Estimated by a model fitted to DFT

- 4H-silicon carbide, As–Si complex (As_Si–Si_i): estimated HSE06 complex binding energy (positive means attraction) for Fermi level at the conduction band minimum 1.33 eV